compound, space group, method, result
Ba2 S2 Si1 Te2, "P21/m, #11", ML-r2SCAN+SOC, SOC-corrected r2SCAN band gap 1.74 eV
Nb3O7F, Cmmm, ML-r2SCAN meta-GGA, atomisation energy per atom 6.61 eV atom⁻¹
Ga7 V1, "Fm-3m, #225", ML-r2SCAN meta-GGA, average interband dielectric loss factor ε″ over the 800–2500 nm band 82.2
Y3Pd2Ti7, R-3m, ML-r2SCAN meta-GGA, interband ε_2 at 5 eV 7.10
monoclinic SrBi2O4(100)/tetragonal CuInTe2(110) stack, -, ML-r2SCAN+rVV10, interface dipole barrier -1.46 eV
As1 C1 F7 O1, "P21/m, #11", ML-r2SCAN shifted to the HSE06 gap, refractive index in the long-wavelength limit 1.415
Ag3 Au1 Ga3, "C2/m, #12", ML-r2SCAN meta-GGA, unscreened plasma energy of the conduction electrons 6.05 eV
F6 Os1 Rb2, "P63mc, #186", ML-r2SCAN meta-GGA, estimated change in band gap per unit volumetric strain 0.04 eV
Hf4Ti3CdGaC3, Amm2, ML-r2SCAN meta-GGA, unscreened plasma energy of the conduction electrons 3.00 eV
Cu2 Ru1 Sc2, "I4/mmm, #139", ML-r2SCAN meta-GGA, spin polarization at the Fermi level 8 %
SrIr6Bi4, P-6m2, ML-r2SCAN meta-GGA, hyperbolic window width 0.000 eV
Al2 Ge1 Si1 Te6(101) surface, "Cc, #9", ML-r2SCAN meta-GGA, estimated band gap energy at the crystal face 1.05 eV
Bi2 O9 Ru1 Sr3, "P-3m1, #164", ML-r2SCAN+U, worst-axis resistivity scaling figure of merit ρ_0 × λ 97 ×10⁻¹⁶ Ω m²
O1 Po1 Rb4, "Cmcm, #63", ML-r2SCAN+rVV10, mean atomic volume 37.9 Å3/atom
B4 Ni3 O12 Ra1, "Cm, #8", ML-r2SCAN+U, product of electrical resistivity ρ and carrier mean free path λ 104 ×10⁻¹⁶ Ω m²
L21 Mn2TiAl, -, ML-r2SCAN meta-GGA, localised surface plasmon Q factor (−ε_1/ε_2) for 633 nm light 0.10